Compound	Theory	Remark	Electron barrier from the first layer into the second [eV]
SiGe (18.75% Ge)/In0.125Al0.0625Ga0.8125As0.3125P0.6875 heterojunction, strained to Ge (110)	ML-HSE06 with spin–orbit coupling	this method failed a lab check	0.52